ML-r2SCAN+rVV10 with HSE06 band edges predicts that orthorhombic Gd<sub>3</sub>NbO<sub>7</sub>(010) on a monoclinic ZnWO<sub>4</sub>(010) substrate (remark: 4f levels left out) has a valence band offset E<sub>v</sub>(Gd<sub>3</sub>NbO<sub>7</sub>) − E<sub>v</sub>(ZnWO<sub>4</sub>) of 1.6 eV.
ML-r2SCAN+rVV10 with HSE06 band edges predicts that cubic SrN<sub>2</sub>O<sub>6</sub>(110) on a tetragonal CuGaSe<sub>2</sub>(110) substrate has a valence band offset E<sub>v</sub>(SrN<sub>2</sub>O<sub>6</sub>) − E<sub>v</sub>(CuGaSe<sub>2</sub>) of -4.4 eV.
ML-r2SCAN+rVV10 with HSE06 band edges gives cubic ZrCoBi(110) on a GeMoO<sub>4</sub>(010) [Pnna] substrate a valence band offset E<sub>v</sub>(ZrCoBi) − E<sub>v</sub>(GeMoO<sub>4</sub>) of 0.9 eV.
ML-r2SCAN+rVV10 with HSE06 band edges gives Pm-3m KZnF3(100) on P-43m Cu3TaS4(110), fit 2 a valence band offset E<sub>v</sub>(KZnF<sub>3</sub>) − E<sub>v</sub>(Cu<sub>3</sub>TaS<sub>4</sub>) of -2.7 eV.
ML-r2SCAN+rVV10 with HSE06 band edges gives P-43m Cu3NbSe4(110) on F-43m InP(100) a valence band offset E<sub>v</sub>(Cu<sub>3</sub>NbSe<sub>4</sub>) − E<sub>v</sub>(InP) of -0.3 eV.
ML-r2SCAN+rVV10 with HSE06 band edges gives cubic SiGe(110) on a cubic PtP<sub>2</sub>(110) substrate a valence band offset E<sub>v</sub>(SiGe) − E<sub>v</sub>(PtP<sub>2</sub>) of 0.6 eV.
ML-r2SCAN+rVV10 with HSE06 band edges gives F-43m InP(111)B on R-3c RhF3(01-12) a valence band offset E<sub>v</sub>(InP) − E<sub>v</sub>(RhF<sub>3</sub>) of 1.2 eV.
ML-r2SCAN+rVV10 with HSE06 band edges gives P63/mmc WS2(0001) on R-3 MnTiO3(01-12) a valence band offset E<sub>v</sub>(WS<sub>2</sub>) − E<sub>v</sub>(MnTiO<sub>3</sub>) of 0.5 eV.
ML-r2SCAN+rVV10 with HSE06 band edges gives Pnma SrY2O4(001) on F-43m InP(111)B a valence band offset E<sub>v</sub>(SrY<sub>2</sub>O<sub>4</sub>) − E<sub>v</sub>(InP) of -2.2 eV.
ML-r2SCAN+rVV10 with HSE06 band edges predicts that orthorhombic Cd<sub>2</sub>GeAs<sub>4</sub>(100) on a tetragonal AlInP<sub>2</sub>(100) [zincblende (110)] substrate, coincidence cell 2 has a valence band offset E<sub>v</sub>(Cd<sub>2</sub>GeAs<sub>4</sub>) − E<sub>v</sub>(AlInP<sub>2</sub>) of 0.8 eV.
ML-r2SCAN+rVV10 with HSE06 band edges predicts that tetragonal SrMoO<sub>4</sub>(001) on a rhombohedral La<sub>4</sub>Ti<sub>3</sub>O<sub>12</sub>(10-14) substrate has a valence band offset E<sub>v</sub>(SrMoO<sub>4</sub>) − E<sub>v</sub>(La<sub>4</sub>Ti<sub>3</sub>O<sub>12</sub>) of -1.3 eV.
ML-r2SCAN+rVV10 with HSE06 band edges gives cubic AlSb(100) on a tetragonal Cu<sub>2</sub>CdGeSe<sub>4</sub>(001) substrate a valence band offset E<sub>v</sub>(AlSb) − E<sub>v</sub>(Cu<sub>2</sub>CdGeSe<sub>4</sub>) of 0.8 eV.
ML-r2SCAN+rVV10 with HSE06 band edges predicts that monoclinic V<sub>2</sub>O<sub>5</sub>(001) on a rhombohedral Tl<sub>2</sub>O(0001) substrate has a valence band offset E<sub>v</sub>(V<sub>2</sub>O<sub>5</sub>) − E<sub>v</sub>(Tl<sub>2</sub>O) of -2.2 eV.
ML-r2SCAN+rVV10 with HSE06 band edges gives tetragonal AgAlSe<sub>2</sub>(101) on a rhombohedral In<sub>6</sub>WO<sub>12</sub>(0001) substrate a valence band offset E<sub>v</sub>(AgAlSe<sub>2</sub>) − E<sub>v</sub>(In<sub>6</sub>WO<sub>12</sub>) of 2.6 eV.
ML-r2SCAN+rVV10 with HSE06 band edges predicts that cubic SrN<sub>2</sub>O<sub>6</sub>(110) on a cubic MgS(100) substrate, coincidence cell 2 has a valence band offset E<sub>v</sub>(SrN<sub>2</sub>O<sub>6</sub>) − E<sub>v</sub>(MgS) of -3.7 eV.
ML-r2SCAN+rVV10 with HSE06 band edges gives tetragonal TlAlF<sub>4</sub>(001) on a cubic Gd<sub>2</sub>Ti<sub>2</sub>O<sub>7</sub>(100) substrate (remark: 4f levels left out) a valence band offset E<sub>v</sub>(TlAlF<sub>4</sub>) − E<sub>v</sub>(Gd<sub>2</sub>Ti<sub>2</sub>O<sub>7</sub>) of -0.1 eV.
ML-r2SCAN+rVV10 with HSE06 band edges gives rhombohedral CuInO<sub>2</sub>(11-20) on a hexagonal Si<sub>3</sub>N<sub>4</sub>(10-10) substrate a valence band offset E<sub>v</sub>(CuInO<sub>2</sub>) − E<sub>v</sub>(Si<sub>3</sub>N<sub>4</sub>) of 0.5 eV.
ML-r2SCAN+rVV10 with HSE06 band edges gives hexagonal Al<sub>5</sub>C<sub>3</sub>N(0001) on a cubic InSb(111)A substrate a valence band offset E<sub>v</sub>(Al<sub>5</sub>C<sub>3</sub>N) − E<sub>v</sub>(InSb) of -1.4 eV.
ML-r2SCAN+rVV10 with HSE06 band edges predicts that orthorhombic Ca<sub>2</sub>Si(001) on a rhombohedral InBO<sub>3</sub>(10-14) substrate has a valence band offset E<sub>v</sub>(Ca<sub>2</sub>Si) − E<sub>v</sub>(InBO<sub>3</sub>) of 4.2 eV.
ML-r2SCAN+rVV10 with HSE06 band edges predicts that orthorhombic YScO<sub>3</sub>(001) on a tetragonal BaO<sub>2</sub>(001) substrate, coincidence cell 2 has a valence band offset E<sub>v</sub>(YScO<sub>3</sub>) − E<sub>v</sub>(BaO<sub>2</sub>) of -0.3 eV.
ML-r2SCAN+rVV10 with HSE06 band edges predicts that Pm-3m BaZrO3(110) on P2/c LuTaO4(010) has a valence band offset E<sub>v</sub>(BaZrO<sub>3</sub>) − E<sub>v</sub>(LuTaO<sub>4</sub>) of 0.6 eV.
ML-r2SCAN+rVV10 with HSE06 band edges gives rhombohedral GeTe(11-20) on a cubic SiC<sub>2</sub>N<sub>4</sub>(111) substrate a valence band offset E<sub>v</sub>(GeTe) − E<sub>v</sub>(SiC<sub>2</sub>N<sub>4</sub>) of 2.4 eV.
ML-r2SCAN+rVV10 with HSE06 band edges gives SnSe(100) [Pnma] on an orthorhombic Zn<sub>2</sub>SnO<sub>4</sub>(001) [spinel (100)] substrate a valence band offset E<sub>v</sub>(SnSe) − E<sub>v</sub>(Zn<sub>2</sub>SnO<sub>4</sub>) of 2.3 eV.
ML-r2SCAN+rVV10 with HSE06 band edges predicts that tetragonal ZnSnSb<sub>2</sub>(101) on a cubic Ag<sub>2</sub>O(100) substrate, coincidence cell 2 has a valence band offset E<sub>v</sub>(ZnSnSb<sub>2</sub>) − E<sub>v</sub>(Ag<sub>2</sub>O) of 1.1 eV.
ML-r2SCAN+rVV10 with HSE06 band edges predicts that cubic RbCl(100) on a monoclinic HfSe<sub>3</sub>(001) substrate has a valence band offset E<sub>v</sub>(RbCl) − E<sub>v</sub>(HfSe<sub>3</sub>) of -1.4 eV.
ML-r2SCAN+rVV10 with HSE06 band edges gives cubic KH(100) on an orthorhombic Sb<sub>2</sub>Se<sub>3</sub>(100) substrate a valence band offset E<sub>v</sub>(KH) − E<sub>v</sub>(Sb<sub>2</sub>Se<sub>3</sub>) of 0.3 eV.
ML-r2SCAN+rVV10 with HSE06 band edges predicts that P4/ncc Sr3SiO5(110) on I-42d CuInS2(110) has a valence band offset E<sub>v</sub>(Sr<sub>3</sub>SiO<sub>5</sub>) − E<sub>v</sub>(CuInS<sub>2</sub>) of -1.0 eV.
ML-r2SCAN+rVV10 with HSE06 band edges gives tetragonal ZnF<sub>2</sub>(100) on a hexagonal MoTe<sub>2</sub>(0001) substrate, coincidence cell 2 a valence band offset E<sub>v</sub>(ZnF<sub>2</sub>) − E<sub>v</sub>(MoTe<sub>2</sub>) of -4.9 eV.
ML-r2SCAN+rVV10 with HSE06 band edges predicts that orthorhombic SiS<sub>2</sub>(100) on a cubic NaF(100) substrate, coincidence cell 2 has a valence band offset E<sub>v</sub>(SiS<sub>2</sub>) − E<sub>v</sub>(NaF) of 1.6 eV.
ML-r2SCAN+rVV10 with HSE06 band edges gives tetragonal AgYTe<sub>2</sub>(100) on a trigonal BaMg<sub>2</sub>Sb<sub>2</sub>(10-11) substrate a valence band offset E<sub>v</sub>(AgYTe<sub>2</sub>) − E<sub>v</sub>(BaMg<sub>2</sub>Sb<sub>2</sub>) of -1.0 eV.
ML-r2SCAN+rVV10 with HSE06 band edges predicts that hexagonal BN(0001) on an orthorhombic Ba<sub>2</sub>In<sub>2</sub>O<sub>5</sub>(100) substrate has a valence band offset E<sub>v</sub>(BN) − E<sub>v</sub>(Ba<sub>2</sub>In<sub>2</sub>O<sub>5</sub>) of -1.1 eV.
ML-r2SCAN+rVV10 with HSE06 band edges gives trigonal BaMg<sub>2</sub>As<sub>2</sub>(0001) on an orthorhombic SrBi<sub>2</sub>Ta<sub>2</sub>O<sub>9</sub>(100) substrate a valence band offset E<sub>v</sub>(BaMg<sub>2</sub>As<sub>2</sub>) − E<sub>v</sub>(SrBi<sub>2</sub>Ta<sub>2</sub>O<sub>9</sub>) of 2.6 eV.